Surrogate-model predictions

We ran surrogate r2SCAN+rVV10 on P6/mmm YbSi2(10-11) on Fm-3m Pt(111) and found that its work of separation (WoS) is 3.91 J m⁻².
We ran surrogate r2SCAN+rVV10 on α2-Ti$_{3}$Al(10$\bar{1}$0)/α-Al(100) and found that its work of separation (WoS) is 3.54 J m⁻².
We ran surrogate r2SCAN+rVV10 on TaN(10$\bar{1}$0) [P$\bar{6}$m2]/SiO$_{2}$(100) [P4$_{1}$2$_{1}$2] (remark: this method failed a lab check: work of separation) and found that its work of separation (WoS) is 1.93 J m⁻².
We ran surrogate r2SCAN+rVV10 on cation-ordered rock-salt Li$_{3}$NbO$_{4}$(110)/cubic CuI(110) and found that its work of separation (WoS) is 0.45 J m⁻².